Estimated by a model fitted to DFT

With ML-predicted r²SCAN+rVV10, we obtain for tetragonal MgF2(101) with a hexagonal Ta3AlC2(0001) overlayer (remark: this method failed a lab check: work of separation) a work of separation of 1.11 J/m².